yttrium metaborate (space group Ibam), V_O, under the most favorable growth conditions for the defect
functional: ML-r2SCAN with HSE06 band edges
remark: further charges may be stable
formation energy with Fermi level in mid gap: 1.8 eV

yttrium gallium garnet (Y3Ga5O12), Ge_Ga, under the most favorable growth conditions for the defect
functional: ML-r2SCAN with HSE06 band edges
remark: further charges may be stable
formation energy with Fermi level in mid gap: -1.0 eV

molybdenum disulfide (space group R3m), Ho_Mo, under the most favorable growth conditions for the defect
functional: ML-r2SCAN+rVV10 with HSE06 band edges
remark: further charges may be stable
formation energy with Fermi level in mid gap: 3.5 eV

dibarium trisilicate (space group P2_1/c), H_i, under the most favorable growth conditions for the defect
functional: ML-r2SCAN with HSE06 band edges
remark: further charges may be stable
formation energy with Fermi level in mid gap: 1.0 eV

AgBa2Sb (space group Fm-3m), Mn_Sb, under the most favorable growth conditions for the defect
functional: ML-r2SCAN+rVV10 with HSE06 band edges
remark: further charges may be stable
formation energy with Fermi level in mid gap: 1.2 eV

WVTe2Se2 (space group P-6m2), Al on V's site, in the growth that favours it most
functional: ML-r2SCAN+rVV10 with HSE06 band edges
remark: further charges may be stable
formation energy with Fermi level in mid gap: 1.0 eV

Cs2NaAlF6 (space group R-3m), Cs vacancy, in the growth that favours it most
functional: ML-r2SCAN with HSE06 band edges
remark: further charges may be stable
formation energy with Fermi level in mid gap: -1.1 eV

NbTaLi2O4 (space group Pm), H_i
functional: an ML model of the study of a defect (r2SCAN+rVV10, against HSE06's band edges)
remark: further charges may be stable
defect's formation energy in mid-gap, under the growth that favours it: 2.4 eV

Sn2Sb2Te2Se3 (space group P-3m1), Se_Te, under the most favorable growth conditions for the defect
functional: ML-r2SCAN+rVV10 with HSE06 band edges
remark: further charges may be stable
formation energy with Fermi level in mid gap: 0.1 eV

hafnium triselenide (space group P2_1/m), Cl_Se, under the most favorable growth conditions for the defect
functional: ML-r2SCAN+rVV10 with HSE06 band edges
remark: further charges may be stable
formation energy with Fermi level in mid gap: 0.7 eV

Ag2BeSnS4 (space group I-4), S vacancy, in the growth that favours it most
functional: ML-r2SCAN with HSE06 band edges
remark: further charges may be stable
formation energy with Fermi level in mid gap: 1.2 eV

AlScCa3Sb4 (space group Cc), Al_Sc, under the most favorable growth conditions for the defect
functional: ML-r2SCAN with HSE06 band edges
remark: further charges may be stable
formation energy with Fermi level in mid gap: 0.3 eV

BiSb3Te6 (space group R-3m), V_Bi, under the most favorable growth conditions for the defect
functional: ML-r2SCAN+rVV10 with HSE06 band edges
remark: further charges may be stable
formation energy with Fermi level in mid gap: 0.2 eV

Mg2TeS (space group I-42d), P_S
functional: an ML model of the study of a defect (r2SCAN, against HSE06's band edges)
remark: further charges may be stable
defect's formation energy in mid-gap, under the growth that favours it: 0.8 eV

CdSiN2 (space group Pna2_1), Sn_Si
functional: an ML model of the study of a defect (r2SCAN, against HSE06's band edges)
remark: further charges may be stable
defect's formation energy in mid-gap, under the growth that favours it: 1.8 eV

WZn3O6 (space group R-3), H_i, under the most favorable growth conditions for the defect
functional: ML-r2SCAN with HSE06 band edges
remark: further charges may be stable
formation energy with Fermi level in mid gap: 0.0 eV